Surrogate-model predictions

Formula  Functional  Remark  Work of separation W_sep [J/m2]
I4/m Ba2CaWO6(110) on I4/mmm SnF4(001)  ML-predicted r²SCAN+rVV10  -  0.6
film of rhombohedral PdCoO2(0001) on cubic Fe(110)  ML-predicted r²SCAN+rVV10  -  5.06
film of hexagonal Sr(10-10) on rhombohedral Al2O3(0001)  ML-predicted r²SCAN+rVV10  this method failed a lab check: work of separation  1.86
film of hexagonal Be(0001) on PbFCl-type LaSF(001)  ML-predicted r²SCAN+rVV10  this method failed a lab check: work of separation  0.7
AgMg(110) deposited on Li2CO3(001)  ML-predicted r²SCAN+rVV10  this method failed a lab check: a work of adhesion's change between two substrates  0.43
film of orthorhombic Ag2BaSnS4(001) on rhombohedral MgCO3(10-14)  ML-predicted r²SCAN+rVV10  -  0.3
film of B1 LuN(100) on tetragonal Sr3Ti2O7(001)  ML-predicted r²SCAN+rVV10  -  0.83
film of face-centered cubic Pt(100) on cubic CrN(100)  ML-predicted r²SCAN+rVV10  this method failed a lab check: work of separation  2.51
film of orthorhombic Ba3P4(110) on hexagonal YCuO2(11-20)  ML-predicted r²SCAN+rVV10  -  1.26
film of hexagonal NbSi2(0001) on hexagonal Hf(0001)  ML-predicted r²SCAN+rVV10  -  4.42
Pm-3n Nb3Pt(111) on P-62m Pd2Si(10-10)  ML-predicted r²SCAN+rVV10  -  4.24
film of hexagonal Co(0001) on orthorhombic BiNbO4(110)  ML-predicted r²SCAN+rVV10  this method failed a lab check: work of separation  1.72